Approximate values: calculated results with some random noise added.

Approximate HSE06 migration energy in the (0 0 1) plane for diffusion of the Zn_Ga-V_Ga complex in wurtzite GaN (4- charge state) (remark: The guest and the vacancy have formal charges of one sign, so they may repel, and be kept together only by the definition): about 2.32 eV.
The entry for the (V_C + B_C) complex in 4H-SiC records the approximate r²SCAN E(+/0) - E_VBM as 1.25 eV.
According to approximate HSE06, the binding energy of the complex (positive = bound) for neutral pair from neutral constituents for the (Hᵢ + N_O) complex in alpha-quartz GeO₂ (P3₁21, #152) equals about 4.39 eV.
As for the (Hᵢ + Li_Al) complex in wurtzite AlN, the E(+/0) - E_VBM with approximate r²SCAN comes out at about 0.03 eV.
Method: approximate r2SCAN+rVV10 with HSE06 band edges; property: band offset CBM(film) − CBM(substrate); structure: the AlF₃(011̄2)/SrZn₂P₂(0001) heterojunction; value: about 0.2 eV.
Turning to diffusion of the S_O-V_O complex in zircon-type ZrSiO₄ (neutral charge state) (remark: At the highest saddle the closed shell isn't the lowest electronic state), the approximate r²SCAN highest saddle-point energy for solute jumps amounts to 3.69 eV.
Estimated ideal work of separation (unrelaxed) for monolayer InSe on a Sb(0001) electrode (approximate r2SCAN+rVV10): about 0.5 J/m^2.
